# ML estimates for possibly hypothetical materials

Nb5 O30 V7 (No. 3) / ML-r2SCAN + SOC / r2SCAN-calculated gap including spin-orbit effects: 2.18 eV
Hf1 O6 Pt1 Sr2 (No. 12) / ML-r2SCAN + SOC / r2SCAN-calculated gap including spin-orbit effects: 2.10 eV